Estimates for ideal, clean interfaces

| Crystal | Functional | Remark | Result |
|---|---|---|---|
| Nb₂GaC(0001)/Co₂FeAl(110) | ML-r²SCAN+rVV10 | - | ideal work of separation (W_sep) 4.93 J/m² |
| YF₃(001) (β-YF3 structure) covered by La(111) | ML-r²SCAN+rVV10 | this method failed a lab check: a work of adhesion's change between two substrates | separation work 1.1 J/m² |
| IrGe₄(10-11)/Ni₃P(100) | ML-r²SCAN+rVV10 | - | ideal work of separation (W_sep) 2.52 J/m² |
| BaCl₂(100)/SrCaGe(100) | ML-r²SCAN+rVV10 | - | ideal work of separation (W_sep) 0.49 J/m² |
| P-3m1 ZrS2(0001) on I-42d CuInTe2(103) | ML-r²SCAN+rVV10 | - | ideal work of separation (W_sep) 0.29 J/m² |
| Cs(110)/Cu(110) | ML-r²SCAN+rVV10 | - | ideal work of separation (W_sep) 0.92 J/m² |
| R-3m KHoS2(10-11) on R-3c Al2O3(11-23) | ML-r²SCAN+rVV10 | - | ideal work of separation (W_sep) 1.05 J/m² |
| AlInP₂(001) [zincblende (100)]/CdSnP₂(100) | ML-r²SCAN+rVV10 | - | ideal work of separation (W_sep) 0.81 J/m² |
| MgCl₂(0001)/MgS(100) | ML-r²SCAN+rVV10 | - | ideal work of separation (W_sep) 0.21 J/m² |
| Fm-3m SnTe(111) on R-3m Bi2Te3(0001) | ML-r²SCAN+rVV10 | - | ideal work of separation (W_sep) 0.38 J/m² |
| Pt₂Ge(10-11)/TiRu(100) | ML-r²SCAN+rVV10 | - | ideal work of separation (W_sep) 4.85 J/m² |
| I4/mmm Hf3Te2(001) on Pm-3m VTc(111) | ML-r²SCAN+rVV10 | - | ideal work of separation (W_sep) 1.96 J/m² |
| Cmcm TaB(001) on P63/mmc Co(0001) | ML-r²SCAN+rVV10 | - | ideal work of separation (W_sep) 4.3 J/m² |
| I4/mmm TiAl3(101) on Fm-3m ZrN(100) | ML-r²SCAN+rVV10 | - | ideal work of separation (W_sep) 2.2 J/m² |
| MoP(0001)/bcc W(100) | ML-r²SCAN+rVV10 | - | ideal work of separation (W_sep) 5.82 J/m² |
| P6/mmm SrPd5(10-10) on P-6m2 MoP(10-11) | ML-r²SCAN+rVV10 | - | ideal work of separation (W_sep) 3.46 J/m² |
| Ag(111)/CuAl₂(101) | ML-r²SCAN+rVV10 | - | ideal work of separation (W_sep) 2.12 J/m² |
| P-62m Pd2Si(0001) on P213 RhSi(111) | ML-r²SCAN+rVV10 | - | ideal work of separation (W_sep) 4.06 J/m² |
| I-42m Cu2ZnGeS4(110) on R3m GeTe(11-20) | ML-r²SCAN+rVV10 | - | ideal work of separation (W_sep) 0.59 J/m² |
| Im-3m Li(110) on P-31m Li2ZrF6(10-11) | ML-r²SCAN+rVV10 | this method failed a lab check: work of separation | ideal work of separation (W_sep) 0.69 J/m² |
| Pt(111)/Na(100) | ML-r²SCAN+rVV10 | - | ideal work of separation (W_sep) 2.05 J/m² |
| WC(10-10)/PtAs₂(100) | ML-r²SCAN+rVV10 | this method failed a lab check: work of separation | ideal work of separation (W_sep) 2.17 J/m² |
| I4/mmm TiH2(101) on R-3m Ti8C5(0001) | ML-r²SCAN+rVV10 | - | ideal work of separation (W_sep) 4.14 J/m² |
| Fe₂B(001)/Ge₄As₂Te₇(0001) | ML-r²SCAN+rVV10 | this method failed a lab check: work of separation | ideal work of separation (W_sep) 1.5 J/m² |